Calculated results with some random noise added

Within approximate hybrid DFT (HSE06), the P_S–P_S pair in 2H-molybdenum disulfide [P63/mmc, no. 194] (remark: P_S–P_S(-2) has its parts in two layers) is found to have a binding energy E_b (energy cost of separating the pair) for Fermi energy at the conduction band edge of -0.03 eV. Within approximate hybrid DFT (HSE06), the Hf_Si–Mg_Si pair in alpha-quartz silica is found to have an ε(2−/1−) − E_v of 3.08 eV. The Ba_Hf–Sn_Hf pair in monoclinic hafnium oxide was studied in approximate hybrid DFT (HSE06) (remark: the host may rearrange around Ba_Hf–Sn_Hf(0); the host may rearrange around Ba_Hf(0)), where its binding energy E_b (energy cost of separating the pair) for Ba_Hf^0 + Sn_Hf^0 ⇌ (Ba_Hf-Sn_Hf)^0 equals 0.78 eV. The O_N–V_B pair in boron nitride (BN) [F-43m, no. 216] was studied in approximate hybrid DFT (HSE06), where its binding energy E_b (energy cost of separating the pair) for O_N^1+ + V_B^0 ⇌ (O_N-V_B)^1+ equals 1.34 eV. Within approximate hybrid DFT (HSE06), Ta on Hf's site next to interstitial H in HfZrO4 [Pc] (an ordered alloy) is found to have a binding energy E_b (energy cost of separating the pair) for neutral defects of 2.23 eV. Within approximate hybrid DFT (HSE06), Hf diffusing interstitially in gallium antimonide (GaSb) [F-43m, no. 216] (zinc-blende, +1 charge state, unpaired electrons: 3) (remark: If the spin changes on the way, to 1 unpaired electrons, the barrier in r2SCAN could be as low as 1.19 eV) is found to have a migration barrier in all three dimensions of 1.72 eV. Within approximate hybrid DFT (HSE06), the F_O–Ga_In pair in bixbyite indium oxide is found to have a binding energy E_b (energy cost of separating the pair) for neutral defects of 0.25 eV. F on O's site next to N on O's site in ZrSiO4 [I41/amd] was studied in approximate hybrid DFT (HSE06) (remark: F_O–N_O(+5) may not be converged; the host may rearrange around F_O–N_O(+5); the host may rearrange around N_O(+4)), where its binding energy E_b (energy cost of separating the pair) for F_O^1+ + N_O^4+ ⇌ (F_O-N_O)^5+ equals -0.47 eV. The B_C–V_C pair in 4H-silicon carbide [P63mc, no. 186] was studied in approximate hybrid DFT (HSE06), where its binding energy E_b (energy cost of separating the pair) for Fermi energy at the valence band edge equals 0.13 eV. Within approximate hybrid DFT (HSE06), the N_O–V_Sn pair in romarchite (tin monoxide) is found to have a binding energy E_b (energy cost of separating the pair) for N_O^1- + V_Sn^2- ⇌ (N_O-V_Sn)^3- of -0.95 eV. The Li_Be–V_Be pair in wurtzite beryllium oxide was studied in approximate hybrid DFT (HSE06) (remark: Li_Be–v_Be(+1) can rearrange into a lower defect; Li_Be–v_Be can rearrange into a lower defect), where its binding energy E_b (energy cost of separating the pair) for Li_Be^0 + V_Be^1+ ⇌ (Li_Be-V_Be)^1+ equals 0.3 eV. Within approximate hybrid DFT (HSE06), the O_S–H_i pair in tungstenite (tungsten disulfide) [P63/mmc, no. 194] is found to have an ε(0/1+) − E_v of 0.92 eV. Within approximate DFT (r2SCAN), Mo diffusing interstitially in gallium nitride (GaN) [P63mc, no. 186] (wurtzite, +2 charge state, unpaired electrons: 2) is found to have an energy barrier for migration within the (0 0 1) plane of 0.79 eV. The Hf_Al–N_O pair in α-alumina was studied in approximate hybrid DFT (HSE06) (remark: Hf_Al–N_O(+4) may not be converged), where its binding energy E_b (energy cost of separating the pair) for Hf_Al^1+ + N_O^3+ ⇌ (Hf_Al-N_O)^4+ equals -1.62 eV. The Hf_Ga–V_O pair in monoclinic gallium oxide was studied in approximate hybrid DFT (HSE06), where its binding energy E_b (energy cost of separating the pair) for Hf_Ga^1+ + V_O^0 ⇌ (Hf_Ga-V_O)^1+ equals -0.34 eV. Within approximate hybrid DFT (HSE06), the Ge_Si–F_i pair in silicon-I is found to have a binding energy E_b (energy cost of separating the pair) for Ge_Si^0 + F_i^1+ ⇌ (Ge_Si-F_i)^1+ of -0.16 eV. Within approximate hybrid DFT (HSE06), N on O's site next to a vacancy of O in Si2N2O [Cmc21] is found to have an ε(1+/2+) − E_v of 0.99 eV. The Ca_Y–H_i pair in cubic yttrium oxide was studied in approximate hybrid DFT (HSE06), where its binding energy E_b (energy cost of separating the pair) for Ca_Y^1- + H_i^1+ ⇌ (Ca_Y-H_i)^0 equals -0.03 eV. The N_O–N_O pair in cubic scandium oxide was studied in approximate hybrid DFT (HSE06), where its binding energy E_b (energy cost of separating the pair) for N_O^1- + N_O^1- ⇌ (N_O-N_O)^2- equals -0.71 eV. Within approximate DFT (r2SCAN), C diffusing interstitially in gallium arsenide (GaAs) [F-43m, no. 216] (zinc-blende, neutral, unpaired electrons: 2) (remark: The search reached its limit of time before it had tried every likely hop, so a lower path is likelier than usual; If the spin changes on the way, to 0 unpaired electrons, the barrier in r2SCAN could be as low as 0.86 eV; If the spin changes on the way, to 0 unpaired electrons, the barrier in HSE06 could be as low as 0.87 eV) is found to have a migration barrier in all three dimensions of 1.15 eV. Within approximate DFT (r2SCAN), diffusion of the Ta_Ti-V_Ti complex in titanium disilicide (TiSi2) [Fddd, no. 70] (C54) is found to have a migration barrier in all three dimensions of 5.19 eV. Within approximate hybrid DFT (HSE06), the Al_Zn–Cu_Zn pair in wurtzite zinc oxide [P63mc, no. 186] is found to have an E_c − ε(0/1+) of 0.67 eV. The Ca_La–Mg_Al pair in rhombohedral perovskite lanthanum aluminate was studied in approximate hybrid DFT (HSE06) (remark: the host may rearrange around Ca_La–Mg_Al(+2)), where its binding energy E_b (energy cost of separating the pair) for Fermi energy at the valence band edge equals 0.6 eV. Within approximate hybrid DFT (HSE06), the Sc_Ce–V_O pair in ceria (CeO2) [Fm-3m, no. 225] (remark: a lower state of Sc_Ce–v_O(0) may be missing) is found to have an ε(0/1+) − E_v of 3.31 eV.